Task: estimate the ML-r2SCAN+rVV10 result for a (104)-oriented Bi$_{3}$Ga$_{2}$Na surface [#113].
Answer: specific surface energy 0.46 J m-2

Task: estimate the ML-r2SCANh result for Be$_{2}$B$_{2}$O$_{5}$ [#4].
Answer: enthalpy of formation -2.78 eV atom⁻¹

Task: estimate the ML-r2SCAN+rVV10 with HSE06 band edges result for the Ti$_{8}$C$_{5}$(0001)/Si$_{3}$Ge(112) [diamond structure (110)] contact (remark: this method failed a lab check).
Answer: n-type Schottky barrier height 0.31 eV

Q: What does ML-r²SCAN give for the (102) surface of Ga4Sb3P [I-42m]?
A: The E$_{ad}$ of O using r²SCAN is 0.38 eV.

Task: estimate the ML-r2SCAN+rVV10 result for AuSbTe$_{3}$ [#160].
Answer: enthalpy of formation -0.03 eV atom⁻¹

Task: estimate the ML-r2SCAN+rVV10 result for two-layer SrCl$_{2}$ (remark: this method failed a lab check).
Answer: work of separation 0.266 J m-2

Q: What does ML-r²SCAN give for CoMn$_{5}$Pa$_{2}$O$_{16}$ [#6]?
A: The estimated band gap E$_{g}$ is 0.80 eV.

Q: What does ML-r²SCAN give for a-Zr-Lu-Al-O (cation ratio Zr:Lu:Al = 63:28:9) (remark: a learned potential made the glass)?
A: The ε$_{s}$ is 19.9.

Q: What does ML-r²SCAN give for ZnSrOSe [#36]?
A: The enthalpy of formation is -1.99 eV atom⁻¹.

Task: estimate the ML-r2SCAN+rVV10 result for the (001) surface of Cs2RuTe4 [Pnma].
Answer: ionization energy 3.58 eV

Q: What does ML-r²SCAN give for amorphous Al51La31Zr18 oxide (remark: a learned potential made the glass)?
A: The ε$_{s}$ is 16.6.

Task: estimate the ML-DD-RSH-CAM result for Ba-site K (KBa) in Bi$_{2}$BaGe$_{2}$O$_{8}$ [#14] (remark: further charges may be stable).
Answer: (0/-) charge transition level above the VBM 1.44 eV